Surrogate-model predictions

crystal	method	remark	result
cubic SrMg(110)/orthorhombic SrHfO<sub>3</sub>(010) junction	ML-estimated r2SCAN+rVV10	this method failed a lab check: work of separation	separation work 0.91 J m-2
Fm-3m CoSi2(110) on F-43m TaRuSb(110)	ML-estimated r2SCAN+rVV10	this method failed a lab check: work of separation	separation work 3.36 J m-2
tetragonal AgGaSe<sub>2</sub>(101)/tetragonal Ba<sub>2</sub>PbO<sub>4</sub>(001) junction	ML-estimated r2SCAN+rVV10	-	separation work 0.85 J m-2
double perovskite Ca<sub>3</sub>WO<sub>6</sub>(001)/cubic Ge(110) junction	ML-estimated r2SCAN+rVV10	-	separation work 0.89 J m-2
pyrite-type CuS<sub>2</sub>(100)/tetragonal V<sub>3</sub>B<sub>2</sub>(100) junction	ML-estimated r2SCAN+rVV10	-	separation work 4.43 J m-2
La(001) on a V<sub>2</sub>C(110) (ζ-Fe2N type) substrate	ML-estimated r2SCAN+rVV10	this method has passed no lab check, and failed one on pairs that react	ideal work of separation (W<sub>sep</sub>) 3.04 J m-2
fcc Co(100)/cubic ZrRu(100) junction	ML-estimated r2SCAN+rVV10	-	separation work 4.26 J m-2
Pm-3m PrCd(100) on P63/mcm Zr5Si3(10-10)	ML-estimated r2SCAN+rVV10	-	separation work 2.6 J m-2
Cmcm CaTi2O4(001) on P63/mmc TiSe(10-10)	ML-estimated r2SCAN+rVV10	-	separation work 0.92 J m-2
hexagonal Co(10-10)/orthorhombic NiSi(011) junction	ML-estimated r2SCAN+rVV10	-	separation work 3.47 J m-2
tetragonal LuVO<sub>4</sub>(100)/orthorhombic CaSO<sub>4</sub>(100) junction	ML-estimated r2SCAN+rVV10	-	separation work 1.23 J m-2
fcc Au(110)/zircon-type YVO<sub>4</sub>(110) junction	ML-estimated r2SCAN+rVV10	this method failed a lab check: work of separation	separation work 0.69 J m-2
C15 NdMg<sub>2</sub>(111)/hexagonal MoS<sub>2</sub>(0001) junction	ML-estimated r2SCAN+rVV10	this method failed a lab check: work of separation	separation work 1.32 J m-2
I41/amd ThSiO4(100) on F-43m GaAs(110)	ML-estimated r2SCAN+rVV10	-	separation work 0.53 J m-2
P63/mmc Be(0001) on P63/mmc TaS2(0001)	ML-estimated r2SCAN+rVV10	-	separation work 0.71 J m-2
Tl(0001) on a V<sub>2</sub>C(110) (ζ-Fe2N type) substrate	ML-estimated r2SCAN+rVV10	this method has passed no lab check, and failed one on pairs that react	ideal work of separation (W<sub>sep</sub>) 1.98 J m-2
bcc Nb(110)/β-BaCu<sub>4</sub>S<sub>3</sub>(021) junction	ML-estimated r2SCAN+rVV10	this method failed a lab check: work of separation	separation work 2.73 J m-2
tetragonal Hf<sub>2</sub>Si(101)/tetragonal NdOBr(001) junction	ML-estimated r2SCAN+rVV10	this method failed a lab check: work of separation	separation work 0.55 J m-2
Fm-3m CsF(100) on Fd-3m CoAl2O4(100)	ML-estimated r2SCAN+rVV10	-	separation work 1.03 J m-2
tetragonal BaSe<sub>3</sub>(100)/hexagonal CdS(0001)B junction	ML-estimated r2SCAN+rVV10	-	separation work 0.64 J m-2
P6/mmm La10Si8O3(10-10) on Pbcn AlTaO4(001)	ML-estimated r2SCAN+rVV10	this method failed a lab check: work of separation	separation work 1.38 J m-2
cubic LaPb<sub>3</sub>(110)/C40 NbGe<sub>2</sub>(10-10) junction	ML-estimated r2SCAN+rVV10	-	separation work 2.12 J m-2
tetragonal AgIn<sub>5</sub>Se<sub>8</sub>(001)/tetragonal Ba<sub>2</sub>CaWO<sub>6</sub>(110) junction	ML-estimated r2SCAN+rVV10	-	separation work 0.66 J m-2
tetragonal ZrO<sub>2</sub>(101)/trigonal Ge<sub>2</sub>Sb<sub>2</sub>Te<sub>5</sub>(0001) junction	ML-estimated r2SCAN+rVV10	-	separation work 0.37 J m-2
cubic VN(100)/L12 ThRh<sub>3</sub>(100) junction	ML-estimated r2SCAN+rVV10	-	separation work 3.62 J m-2
hexagonal Pd<sub>2</sub>Ge(10-10)/cubic Co<sub>2</sub>MnSi(111) junction	ML-estimated r2SCAN+rVV10	-	separation work 3.9 J m-2
Fm-3m Ca(111) on R-3m Sr2NI(0001)	ML-estimated r2SCAN+rVV10	this method failed a lab check: work of separation	separation work 0.51 J m-2